{"compound": "Nb3TeBr7", "space_group": "#156", "system": "T = 300 K", "method": "ML-r2SCAN+rVV10", "isotopically pure κph [W m⁻¹ K⁻¹]": 3.8}
{"compound": "ordered CdTe0.25Se0.75", "space_group": "#25", "system": "Li dopant on a Cd site", "method": "ML-DD-RSH-CAM", "remark": "further charges may be stable", "charge-state transition level (0/-1) referenced to the VBM [eV]": 0.10}
{"compound": "Tc3Ag on amorphous SiO2", "method": "ML-r2SCAN meta-GGA", "remark": "a learned potential made the glass; this method failed a lab check", "gate electrode EWF [eV]": 3.96}
{"compound": "Cu2SiTe3", "space_group": "#9", "system": "interstitial S atom", "method": "an ML model of the study of a defect (r2SCAN+rVV10, against HSE06's band edges)", "remark": "further charges may be stable", "defect formation energy E_f (EF at midgap, most favorable chemical potentials) [eV]": 2.34}
{"compound": "ThOS(001) on top of Bi(0001)", "method": "ML-r2SCAN+rVV10", "remark": "this method failed a lab check", "ideal work of separation (W_sep) [J m-2]": 0.39}
{"compound": "PtCoO2(0001) on top of WO3(001)", "method": "ML-r2SCAN+rVV10", "remark": "this method failed a lab check", "ideal work of separation (W_sep) [J m-2]": 1.97}
{"compound": "TiN(001) on Si-ended La2SiO5(010) (X1 oxyorthosilicate structure)", "method": "ML-r2SCAN+rVV10 with HSE06 band edges", "electron Schottky barrier [eV]": 1.24}
{"compound": "Ta2MoTe6", "space_group": "#8", "method": "ML-r2SCAN meta-GGA", "B0 [GPa]": 28.5}
{"compound": "VRuRh2", "space_group": "#25", "method": "ML-r2SCAN meta-GGA", "predicted bandgap [eV]": 0.00}
{"compound": "AsH7C5NO", "space_group": "#9", "method": "ML-r2SCAN meta-GGA", "ε_elec from r2SCAN": 2.94}
{"compound": "Si4H6ZnN6O3", "space_group": "#14", "method": "ML-r2SCAN+rVV10", "electron band mass [m_0]": 0.53}
{"compound": "FeSi4Sb4", "space_group": "#1", "method": "ML-r2SCAN meta-GGA", "electron band mass [m_0]": 0.54}
{"compound": "Cs4Li2Zn4O7", "space_group": "#113", "method": "ML-r2SCAN meta-GGA", "ε_elec from r2SCAN": 3.71}
{"compound": "TlAsO4 (thallium(III) arsenate)", "space_group": "#113", "system": "neutral O monovacancy, O-rich chemical potentials", "method": "ML-r2SCAN meta-GGA", "E_f [eV]": 1.58}
{"compound": "Ir(111) in contact with Si-terminated 312 MAX-structured Ti3SiC2(0001)", "method": "ML-r2SCAN+rVV10", "remark": "this method failed a lab check", "separation work [J m-2]": 4.67}
{"compound": "amorphous GeSiScOx (Ge:Si:Sc = 51:40:9)", "method": "ML-r2SCAN with HSE06's shift", "remark": "a learned potential made the glass; this method failed a lab check", "predicted Tauc optical gap [eV]": 5.41}
{"compound": "YNi3/6H-SiC(000-1)", "method": "ML-r2SCAN meta-GGA", "interface energy [J m-2]": 1.06}
{"compound": "Si1−xGex (x = 0.53125)/Si1−xGex (x = 0.375) heterostructure on a (001) Si substrate", "method": "ML-HSE06 + SOC", "remark": "this method failed a lab check", "conduction band step from Si0.46875Ge0.53125 to Si0.625Ge0.375 [eV]": -0.06}
{"compound": "KTaO3/YxBi1−xScO3 (x = 0.5) heterostructure on a (001) Sr0.5Ca0.5SnO3 substrate", "method": "an ML model of a dielectric-dependent hybrid + SOC", "remark": "this method failed a lab check", "valence band step from Y0.5Bi0.5ScO3 to KTaO3 [eV]": -0.93}
{"compound": "Ga2FeAl", "space_group": "P4/mmm", "system": "(110) surface", "method": "ML-r2SCAN meta-GGA", "ΔE_S* (r2SCAN) [eV]": -1.54}
{"compound": "Sm2Ni5TeO11", "space_group": "#8", "method": "ML-r2SCAN+U", "G [GPa]": 60}
{"compound": "Ag4Cd2Br3Cl5", "space_group": "#176", "method": "ML-HSE06 hybrid DFT", "predicted bandgap [eV]": 2.95}
{"compound": "Ca4Cu3Al", "space_group": "#25", "method": "ML-r2SCAN meta-GGA", "free-carrier plasma frequency [eV]": 4.00}
{"compound": "K3(CO3)F", "space_group": "#167", "system": "(10-14) slab, from the bulk band edges", "method": "ML-HSE06 hybrid DFT", "E_vac − E_VBM [eV]": 4.60}